Approximate values from a learned model for known or invented materials:

- ordered CdCaTe0.5S1.5 [#5], (3 0 -1) facet, from the bulk band edges: ML-r2SCAN+rVV10 IP 5.74 eV
- NaZnP [#194], (0001) facet, from the bulk band edges: ML-DFT-r2SCAN IP 1.92 eV
- Gd7InNb8O32 [C2], (001) surface, from the bulk band edges: ML-DFT-r2SCAN IP 7.58 eV
- BaYb2O4 [#62], (1 0 0) facet, from the bulk band edges: ML-DFT-HSE06 IP 3.86 eV
- KLiNdNbO5 [#129], (1 0 0) facet, from the bulk band edges: ML-DFT-r2SCAN (remark: 4f levels left out) IP 4.51 eV
- ordered Si0.75Ge0.25Se [#160], (11-20) facet, from the bulk band edges: ML-DFT-HSE06 IP 4.83 eV
- Lu4N2Se3 [#12], (3 1 -2) facet, from the bulk band edges: ML-DFT-HSE06 IP 5.11 eV
- Hg2As3Cl [#15], (2 2 1) facet, from the bulk band edges: ML-DFT-r2SCAN IP 5.61 eV